Machine-learning estimates, not calculations

estimated r2SCAN+rVV10 predicts that orthorhombic Ba₂ZnBi₂(011) covered by tetragonal K₂PdCl₄(100) has a work of separation (WoS) of 0.49 J/m². estimated r2SCAN+rVV10 gives monoclinic BiVO₄(010) covered by cubic NaF(100) a work of separation (WoS) of 0.4 J/m². estimated r2SCAN+rVV10 gives P6/mmm BaAg5(10-10) on P4/mmm NbRu(101) a work of separation (WoS) of 2.68 J/m². estimated r2SCAN+rVV10 gives triclinic HfZrO₄(001) [baddeleyite (001)] covered by L12 VIr₃(100) (remark: this method failed a lab check: work of separation) a work of separation (WoS) of 3.1 J/m². estimated r2SCAN+rVV10 gives β′-TaRu(110) covered by cubic AuZn(110) a work of separation (WoS) of 3.77 J/m². estimated r2SCAN+rVV10 gives I4/mmm Gd2BiO2(101) on P63/mmc Ti2GaC(0001) a work of separation (WoS) of 2.94 J/m². estimated r2SCAN+rVV10 gives hexagonal FeSn(202̄1) covered by orthorhombic Ir₂Si(001) a work of separation (WoS) of 2.7 J/m². estimated r2SCAN+rVV10 predicts that a film of Hf(0001) on BeAl₂O₄(101) (remark: this method failed a lab check: a work of adhesion's change between two substrates) has an interfacial cleavage energy of 2.28 J/m². estimated r2SCAN+rVV10 predicts that trigonal SrMg₂N₂(0001) covered by cubic CsBr(100) has a work of separation (WoS) of 0.25 J/m². estimated r2SCAN+rVV10 predicts that P-3m1 Zr5Te6(10-10) on I41md NbAs(101) has a work of separation (WoS) of 1.54 J/m². estimated r2SCAN+rVV10 predicts that R-3m Pt3Te4(0001) on Fm-3m Rb2S(111) (remark: this method failed a lab check: work of separation) has a work of separation (WoS) of 0.27 J/m². estimated r2SCAN+rVV10 predicts that hexagonal MgTe(101̄0) covered by rhombohedral RbDyO₂(101̄4) has a work of separation (WoS) of 0.79 J/m². estimated r2SCAN+rVV10 gives rhombohedral Ti₈C₅(011̄5) covered by orthorhombic Ti₃B₄(001) a work of separation (WoS) of 3.91 J/m². estimated r2SCAN+rVV10 predicts that cubic Ti₂C(100) covered by cubic LiZn(100) has a work of separation (WoS) of 2.63 J/m². estimated r2SCAN+rVV10 gives monoclinic Pt₅Se₄(001) covered by rhombohedral Ni₃S₂(011̄2) a work of separation (WoS) of 1.62 J/m². estimated r2SCAN+rVV10 predicts that a film of Au(111) on PbO(001) (remark: this method failed a lab check: a work of adhesion's change between two substrates) has an interfacial cleavage energy of 0.74 J/m². estimated r2SCAN+rVV10 predicts that hexagonal PdTe(101̄0) covered by cubic ErSb(100) has a work of separation (WoS) of 0.7 J/m². estimated r2SCAN+rVV10 predicts that Fm-3m YB12(100) on Fm-3m HoS(100) has a work of separation (WoS) of 2.18 J/m². estimated r2SCAN+rVV10 predicts that Fm-3m GeTe(110) on R-3m CdCN2(01-12) has a work of separation (WoS) of 0.45 J/m². estimated r2SCAN+rVV10 gives Pnma TiSi(001) on Fm-3m Yb(110) a work of separation (WoS) of 1.9 J/m². estimated r2SCAN+rVV10 predicts that rock-salt CdO(100) covered by cubic CsPbF₃(100) has a work of separation (WoS) of 0.6 J/m². estimated r2SCAN+rVV10 predicts that Cmc21 MoP2(010) on Fm-3m HfC(100) has a work of separation (WoS) of 1.86 J/m². estimated r2SCAN+rVV10 gives CsCl-type LiTl(100) covered by orthorhombic Pd₂B(101) a work of separation (WoS) of 2.26 J/m². estimated r2SCAN+rVV10 predicts that L12 NbIr₃(110) covered by Heusler Co₂FeSi(100) has a work of separation (WoS) of 5.68 J/m².